Surrogate-model predictions

{"formula": "monoclinic HfO2", "sg": "P21/c", "case": "Ti on Hf's site next to interstitial Cu", "xc": "ML-HSE", "remark": "shallow levels aren't counted", "(+2/+1) thermodynamic transition level above the valence band edge [eV]": 2.39}
{"formula": "beta-silicon carbide", "case": "complex formed by carbon on the silicon site and a platinum dopant on a carbon site", "xc": "ML-HSE", "binding energy Eb for C_Si^0 + Pt_C^+2 -> (C_Si-Pt_C)^+2 (positive means attraction) [eV]": 2.33}
{"formula": "wurtzite GaN", "sg": "P63mc", "case": "Cl on N's site next to interstitial Li", "xc": "ML-estimated HSE", "binding energy Eb for Cl_N^+2 + Li_i^+1 -> (Cl_N-Li_i)^+3 (positive means attraction) [eV]": -0.85}
{"formula": "alpha-alumina", "sg": "R-3c, rhombohedral", "case": "complex formed by an aluminum vacancy and an oxygen self-interstitial", "xc": "ML-HSE", "remark": "shallow levels aren't counted", "(-2/-3) thermodynamic transition level below the conduction band edge [eV]": 5.15}